A fitted model's guesses for real and hypothetical materials (not first-principles results)

crystal  symmetry  case  functional  remark  result
amorphous AsTeSe (atomic ratio As:Te:Se = 50:18:32)  -  -  ML-r2SCAN with HSE06's shift  a learned potential made the glass; this method failed a lab check  predicted Tauc optical gap 1.06 eV
CdIn2Se2S2  P-42m  -  ML-r2SCAN  -  electronic part of the relative permittivity at the r²SCAN level 6.15
Y3OP  Imm2  -  ML-r2SCAN  -  predicted Eg 0.00 eV
single-layer WS2 contacted by ZrSiSe  -  -  ML-r2SCAN+rVV10 with HSE06 band edges  this method failed a lab check  electron Schottky barrier 1.16 eV
AgRhO2  R-3m  Sr on Ag's site  ML-r2SCAN with HSE06 band edges  further charges may be stable  E(1+/0) - E_VBM 2.12 eV
AlCrSe2  R3m  -  ML-r2SCAN  -  plasma energy ħω_p 1.61 eV
Mg9Sc4WN12  Cm  T/K = 300  ML-r2SCAN  -  isotopically pure lattice thermal conductivity 11.4 W/(m·K)
(110) Sc2Pd9Zn surface  P4/mmm  -  ML-r2SCAN  -  surface formation energy 1.67 J/m^2
Cs5La2Y3Te2Se5S3  P-3m1  -  ML-HSE06  -  high-frequency dielectric constant ε∞ 5.00
BaBe3O4  R3m  barium-on-oxygen antisite defect  ML-r2SCAN with HSE06 band edges  further charges may be stable  E(0/1-) - E_VBM 4.48 eV
(100) AgTe2F12 surface  P-1  -  ML-r2SCAN+D4  -  surface formation energy 0.10 J/m^2
MgMnGeO4  Pnma  -  ML-HSE06  -  high-frequency dielectric constant ε∞ 3.18